Surrogate-model predictions

Compound & Symmetry & Case & Theory & Remark & Result \\
\hline
wurtzite AlN & #186 & Li atom occupying an Al lattice site complexed with a native N interstitial (Li$_\text{Al}$–N$_\text{i}$) & ML-HSE & shallow levels aren't counted & E(-2/-3) - E$_{VBM}$ 4.35 eV \\
hexagonal La2O3 & P-3m1 & K on La's site next to S on O's site & surrogate HSE & - & E$_{bind}$ (energy released on pairing) for (K$_\text{La}$–S$_\text{O}$)[+2] formed from K$_\text{La}$[-2] + S$_\text{O}$[+4] 2.01 eV \\